These calculated values have been blurred a little, so none is exact.

The short answer is that the approximate r2SCAN activation energy of diffusion for vacancy-assisted diffusion of substitutional Si on Ir sites in fcc Ir (Fm-3m) is about 3.15 eV.
For vacancy-assisted diffusion of substitutional Sn on Ir sites in fcc Ir (Fm-3m), the activation energy of diffusion at the approximate r2SCAN level of theory is 3.72 eV.
Property: activation energy of diffusion; system: vacancy-assisted diffusion of substitutional Ge on Ni sites in fcc Ni (Fm-3m); approximate r2SCAN value: 2.06 eV.
Q: What is the approximate r2SCAN activation energy of diffusion for vacancy-assisted diffusion of substitutional Ga on Mo sites in bcc Mo (Im-3m)? A: 4.55 eV.
The value we adopt for the approximate r2SCAN activation energy of diffusion of vacancy-assisted diffusion of substitutional Mg on Ir sites in fcc Ir (Fm-3m) is about 4.32 eV.
Question: For vacancy-assisted diffusion of substitutional Re on W sites in bcc W (Im-3m) (remark: The final single points moved r2SCAN's barrier by +0.27 eV, so it depends on the k-points, or on which electronic state a run finds), what is the activation energy of diffusion in approximate r2SCAN? Answer: about 5.15 eV.
Approximate r2SCAN | vacancy-assisted diffusion of substitutional Cu on Co sites in hcp Co (P63/mmc) | activation energy of diffusion | about 2.43 eV
Approximate r2SCAN predicts the activation energy of diffusion for vacancy-assisted diffusion of substitutional Re on Pt sites in fcc Pt (Fm-3m) to be 3.29 eV.
The table lists the approximate r2SCAN activation energy of diffusion for vacancy-assisted diffusion of substitutional Ag on Mo sites in bcc Mo (Im-3m) as 3.94 eV.
With approximate r2SCAN, the activation energy of diffusion for vacancy-assisted diffusion of substitutional Al on W sites in bcc W (Im-3m) is about 5.33 eV.
